Formula, Space group, Theory, Result
Ga₂Fr₂Sb₂O₇, #164, ML-DFT-r2SCAN, effective mass of holes 9.3 mₑ
Co₂Fe₂Al₃Y₉Te₂₂, #36, ML-DFT-r2SCAN, effective mass of holes 3.7 mₑ
laurionite-type BaOHI, -, ML-r2SCAN+rVV10, effective mass of holes 1.78 mₑ
Cs2Tl2TiO6, C2/m, ML-DFT-r2SCAN, effective mass of holes 2.63 mₑ
Si₁₆H₁₃BrN₂O₄Se, #2, ML-r2SCAN+rVV10, effective mass of holes 3.7 mₑ
mercury lead iodide (HgPb₂I₄), #166, ML-r2SCAN+rVV10, effective mass of holes 0.98 mₑ
magnesium cadmium zinc sulfide (MgCdZn₂S₄), #82, "ML-r2SCAN+rVV10, averaged at 300 K", mean hole effective mass m_h* 1.05 mₑ
Rb3InP2, P-1, ML-r2SCAN+rVV10, effective mass of holes 3.2 mₑ
K8ScU3Mn4O24, C2/m, ML-r2SCAN+U, effective mass of holes 4.7 mₑ
thallium technetium fluoride (Tl₂TcF₆), #164, ML-DFT-r2SCAN, effective mass of holes 20.4 mₑ
Na4CeY2CdO8, Pnma, ML-DFT-r2SCAN, effective mass of holes 2.81 mₑ
copper platinum vanadium oxide (CuPt₂VO₇), #2, ML-r2SCAN+U, effective mass of holes 3.5 mₑ
lithium copper magnesium selenide (LiCuMgSe₂), #156, ML-DFT-r2SCAN, effective mass of holes 0.90 mₑ
W₃TiCsFrO₁₂, #12, ML-DFT-r2SCAN, effective mass of holes 4.5 mₑ
Ag2CaGeTeS3, Cm, ML-r2SCAN+rVV10, effective mass of holes 0.63 mₑ
Bi₄Cr₂S₉O₃, #157, ML-DFT-r2SCAN, effective mass of holes 1.49 mₑ